Estimates, from a fitted model

Columns: ML-estimated total thermal conductivity [W/(cm K)]; ML-estimated Young's modulus E [GPa]; ML-estimated compression modulus [GPa]; ML-estimated formation enthalpy [eV/atom]; ML-estimated Debye temperature [K]
Cu3CsS3 0.0140, 45, 40.4, -0.58, 220
BiSnTe3 0.0062, 42, 35.4, -0.23, 160
Cd0.92Zn0.08GeP2 (I-42d) 0.083, 100, 78, -0.19, 340
Ag5P3O12F 0.0176, 62, 75, -1.46, 300
CsYbS0.16Se1.84 0.0100, 48, 38.8, -1.84, 170
NbCu3Te3.36Se0.64 0.0222, 58, 36.4, -0.38, 220
AgSn0.87Bi0.13Se2 0.00400, 46, 55, -0.33, 170
InAl2As3 0.080, 90, 72, -0.50, 320